Output of a DFT surrogate for materials that may not exist

PbHfₓTi₁₋ₓO₃ (x = 0.25)/KTaO₃ heterojunction grown on SrTiO₃(001)
functional: an ML model of a dielectric-dependent hybrid with spin–orbit coupling
remark: this method failed a lab check
conduction-band offset (KTaO₃ minus PbHf₀.₂₅Ti₀.₇₅O₃): 0.18 eV

KTaO₃/PbSnₓTi₁₋ₓO₃ (x = 0.25) heterojunction grown on Ba₀.₅Pb₀.₅Hf₀.₇₅Ge₀.₂₅O₃(001)
functional: an ML model of a dielectric-dependent hybrid with spin–orbit coupling
remark: this method failed a lab check
conduction-band offset (PbSn₀.₂₅Ti₀.₇₅O₃ minus KTaO₃): -0.30 eV

SrₓCa₁₋ₓSnO₃ (x = 0.5)/La₀.₅Y₀.₅Ga₀.₅Sc₀.₅O₃ heterojunction grown on SrTiO₃(001)
functional: an ML model of a dielectric-dependent hybrid with spin–orbit coupling
remark: this method failed a lab check
conduction-band offset (La₀.₅Y₀.₅Ga₀.₅Sc₀.₅O₃ minus Sr₀.₅Ca₀.₅SnO₃): 2.54 eV

BaZrO₃/LaInO₃ heterojunction grown on NdScO₃(001)
functional: an ML model of a dielectric-dependent hybrid with spin–orbit coupling
remark: this method failed a lab check
conduction-band offset (LaInO₃ minus BaZrO₃): 0.22 eV

β-AlInₓGa₁₋ₓO₃ (x = 0.5)/β-(AlₓIn₁₋ₓ)₂O₃ (x = 0.75) heterojunction grown on β-Al₀.₇₅In₀.₅Ga₀.₇₅O₃(010)
functional: an ML model of a dielectric-dependent hybrid with spin–orbit coupling
remark: this method failed a lab check
conduction-band offset (β-Al₁.₅In₀.₅O₃ minus β-AlIn₀.₅Ga₀.₅O₃): 0.74 eV

NaTaO3/Ba0.5Pb0.5Hf0.25Ti0.75O3 on CaTiO3(001)
functional: an ML model of a dielectric-dependent hybrid with spin–orbit coupling
remark: this method failed a lab check
conduction-band offset (Ba₀.₅Pb₀.₅Hf₀.₂₅Ti₀.₇₅O₃ minus NaTaO₃): -0.63 eV

β-(InₓGa₁₋ₓ)₂O₃ (x = 0.25)/β-AlInₓGa₁₋ₓO₃ (x = 0.5) heterojunction grown on β-AlIn₀.₅Ga₀.₅O₃(010)
functional: an ML model of a dielectric-dependent hybrid with spin–orbit coupling
remark: this method failed a lab check
conduction-band offset (β-AlIn₀.₅Ga₀.₅O₃ minus β-In₀.₅Ga₁.₅O₃): 0.52 eV

BaZrₓTi₁₋ₓO₃ (x = 0.25)/BaTiO₃ heterojunction grown on KTa₀.₂₅Nb₀.₇₅O₃(001)
functional: an ML model of a dielectric-dependent hybrid with spin–orbit coupling
remark: this method failed a lab check
conduction-band offset (BaTiO₃ minus BaZr₀.₂₅Ti₀.₇₅O₃): 0.05 eV

KₓAg₁₋ₓNbO₃ (x = 0.5)/Ba₀.₅Sr₀.₅Sn₀.₅Ti₀.₅O₃ heterojunction grown on LaAl₀.₇₅In₀.₂₅O₃(001)
functional: an ML model of a dielectric-dependent hybrid with spin–orbit coupling
remark: this method failed a lab check
conduction-band offset (Ba₀.₅Sr₀.₅Sn₀.₅Ti₀.₅O₃ minus K₀.₅Ag₀.₅NbO₃): 1.95 eV

LaAl0.75Y0.25O3/NaSbO3 on SrTiO3(001)
functional: an ML model of a dielectric-dependent hybrid with spin–orbit coupling
remark: this method failed a lab check
conduction-band offset (NaSbO₃ minus LaAl₀.₇₅Y₀.₂₅O₃): -3.68 eV

β-Al₁.₅In₀.₂₅Ga₀.₂₅O₃/β-Al₀.₂₅In₀.₂₅Ga₁.₅O₃ heterojunction grown on β-AlGaO₃(010)
functional: an ML model of a dielectric-dependent hybrid with spin–orbit coupling
remark: this method failed a lab check
conduction-band offset (β-Al₀.₂₅In₀.₂₅Ga₁.₅O₃ minus β-Al₁.₅In₀.₂₅Ga₀.₂₅O₃): -1.02 eV

YScO₃/KTaₓNb₁₋ₓO₃ (x = 0.5) heterojunction grown on K₀.₅Ag₀.₅NbO₃(001)
functional: an ML model of a dielectric-dependent hybrid with spin–orbit coupling
remark: this method failed a lab check
conduction-band offset (KTa₀.₅Nb₀.₅O₃ minus YScO₃): -3.30 eV